| compound | symmetry | method | C13 [GPa] |
|---|---|---|---|
| BaTl2 | P63/mmc, #194 | ML-DFT (r2SCAN) | 16 |
| In2IrRhSb4 | P1, #1 | ML-DFT (r2SCAN) | 62 |
| La2MgO3Zn4 | P-4m2, #115 | ML-DFT (r2SCAN) | 65 |
| MgTi2Ag2Rh2C2 | Pm | ML-DFT (r2SCAN) | 97 |
| CuTe5Y3 | Cm, #8 | ML-DFT (r2SCAN) | 26 |
| CrCu4Mn2OsPd6 | P4/mmm, #123 | ML-DFT (r2SCAN) | 154 |
| Ru5N2OF2 | P4/mmm | ML-DFT (r2SCAN) | 113 |
| Ge2Ti9Zr3 | P42nm, #102 | ML-DFT (r2SCAN) | 89 |